Estimates for ideal, clean interfaces

Calculations on ZnPdF₆(01-12) (R-3) deposited on BeO(0001)A (P6₃mc) with ML-r2SCAN+rVV10 yield a work of separation per unit area of 0.9 J m⁻².
Calculations on I-43d Sc4C3(110) on Fm-3m SrF2(111) with ML-r2SCAN+rVV10 yield a work of separation per unit area of 1 J m⁻².
Calculations on R32 Ni3S2(10-11) on Pm-3m KMgH3(110) with ML-r2SCAN+rVV10 (remark: this method failed a lab check: work of separation) yield a work of separation per unit area of 1.1 J m⁻².
With ML-r2SCAN+rVV10, we obtain for V₃Si(111) (Pm-3n) deposited on SrSn₂As₂(0001) (R-3m) a work of separation per unit area of 2 J m⁻².
Calculations on Pmmn CuTe(001) on Pbca ZnSb(010) with ML-r2SCAN+rVV10 (remark: this method failed a lab check: work of separation) yield a work of separation per unit area of 0.3 J m⁻².
With ML-r2SCAN+rVV10, we obtain for Ta₃Al₂C(100) (P4₁32) deposited on Os(0001) (P6₃/mmc) a work of separation per unit area of 4.9 J m⁻².
Calculations on P4/mmm PdHg(110) on F-43m GaP(110) with ML-r2SCAN+rVV10 (remark: this method failed a lab check: work of separation) yield a work of separation per unit area of 1.2 J m⁻².
With ML-r2SCAN+rVV10, we obtain for ZrC(100) (Fm-3m) deposited on PtS(001) (P4₂/mmc) (remark: this method failed a lab check: work of separation) a work of separation per unit area of 2.4 J m⁻².
Calculations on La(111)/MgTiO₃(10−14) (ilmenite structure) with ML-r2SCAN+rVV10 (remark: this method failed a lab check: a work of adhesion's change between two substrates) yield an interface separation energy of 1.5 J m⁻².
With ML-r2SCAN+rVV10, we obtain for Pna21 MgSiN2(100) on 4H SiC(10-10) a work of separation per unit area of 2.8 J m⁻².
Calculations on MoC(11-20) (P-6m2) deposited on Cu₂ZnGeS₄(110) (I-42m) with ML-r2SCAN+rVV10 (remark: this method failed a lab check: work of separation) yield a work of separation per unit area of 1.8 J m⁻².
With ML-r2SCAN+rVV10, we obtain for P21/m TaSe3(001) on Ia-3 Mg3P2(110) (remark: this method failed a lab check: work of separation) a work of separation per unit area of 0.7 J m⁻².
With ML-r2SCAN+rVV10, we obtain for P-31c Ti3O(0001) on P63/mmc MoSe2(0001) (remark: this method failed a lab check: work of separation) a work of separation per unit area of 1.8 J m⁻².
With ML-r2SCAN+rVV10, we obtain for Ti₃AlC₂(0001) (P6₃/mmc) deposited on Zr₂Si(101) (I4/mcm) a work of separation per unit area of 3.4 J m⁻².
Calculations on Pm-3m MgAu(111) on I4/mcm Ta2B(101) with ML-r2SCAN+rVV10 yield a work of separation per unit area of 2.9 J m⁻².
Calculations on MgPd(110) (Pm-3m) deposited on NiSi(001) (Pnma) with ML-r2SCAN+rVV10 yield a work of separation per unit area of 2.7 J m⁻².